Learned estimates of DFT results (not calculations)

Crystal & Symmetry & Theory & Estimated derivative of the band gap with respect to ln V [eV] \\
\hline
LaCu$_{2}$BSe$_{4}$ & I-42m & ML-r2SCAN+rVV10 & 1.26 \\
K$_{3}$Bi & Fm-3m & ML-r2SCAN+rVV10 & -3.61 \\
LiPbGaF$_{6}$ & P-31c & ML-DFT (r2SCAN) & 1.43 \\
PbGeS$_{2}$ & P2$_{1}$/m & ML-r2SCAN+rVV10 & 2.68 \\